## Sr$_5$BaTe$_6$ (C2/m, #12), V$_\text{Ba}$, in the growth limit that most favours this defect
ML-r2SCAN+rVV10 with HSE06 band edges results
remark: further charges may be stable
ΔH$_f$ (E$_F$ = E$_{VBM}$ + E$_g$/2): 0.93 eV